Within ML-r2SCAN+rVV10 with HSE06 band edges, a SiO2(001) (P41212)/rhombohedral Th3N4(0001) stack is found to have a hole barrier from the film into the substrate of -3.71 eV. W with N in solid solution (600 K) was studied in ML-r2SCAN, where its ΔG_seg (bulk → GB) equals -2.84 eV. VSnYb2O6 [P-1, no. 2] was studied in ML-r2SCAN, where its enthalpy of formation equals -2.82 eV per atom. PbFCl-type gadolinium oxide chloride was studied in ML-HSE06, where its effective mass (holes) equals 1.97 m_0. glassy 75ZnO-13.1Ga2O3-11.9In2O3 (mol%) was studied in ML-r2SCAN+rVV10 (remark: a learned potential made the glass), where its E_form equals -1.70 eV per atom. Within ML-r2SCAN, glassy Zn33Sb12Se55 (remark: a learned potential made the glass) is found to have a total dielectric constant (electronic + ionic) of 15.9. CuAu(101) bonded to ZrSi2(111) (C49 structure) was studied in ML-r2SCAN+rVV10 (remark: this method failed a lab check), where its interfacial work of separation equals 2.34 J/m^2. P-1 Ca2V2O7(101) on P63/mmc MoTe2(0001) was studied in ML-r2SCAN+rVV10 (remark: this method failed a lab check), where its interfacial work of separation equals 0.29 J/m^2. Within ML-r2SCAN+rVV10 with HSE06 band edges, CuAu(101) bonded to GaN(10−10) (wurtzite structure) is found to have a barrier height Φ_Bn of 1.58 eV. Within ML-HSE06 + spin-orbit coupling, the interface of AlAs with InxAl1−xAs (x = 0.75), (001) orientation, at the in-plane lattice constant of In0.5625Ga0.4375P (remark: this method failed a lab check) is found to have an electron barrier from the first layer into the second layer of -0.38 eV. glassy Ge7Na6S87 was studied in ML-r2SCAN+rVV10 (remark: a learned potential made the glass), where its Young modulus equals 11.5 GPa. F on O's site in Lu6WO12 [R-3] was studied in ML-HSE06 (remark: further charges may be stable), where its donor level (+1/0) above E_v equals 3.50 eV. Within ML-r2SCAN+rVV10, a cubic NaBr(100)/tetragonal LaCuOSe(102) junction (remark: this method failed a lab check) is found to have an interfacial work of separation of 0.53 J/m^2. Dilute-limit Pt incorporation in Ir (iridium) [Fm-3m, no. 225] was studied in ML-r2SCAN, where its solution energy E_sol (elemental solute reference) equals 0.26 eV. Within ML-r2SCAN on a learned potential's paths, Cu diffusion via vacancies in CuSr2 [C2/m, no. 12] (path: the easiest) is found to have a diffusion energy barrier of 0.87 eV. VGa2Cu3O6 [Cmcm, no. 63] was studied in ML-r2SCAN+U (remark: without LO-TO splitting), where its highest optical phonon frequency at Γ equals 742 cm-1.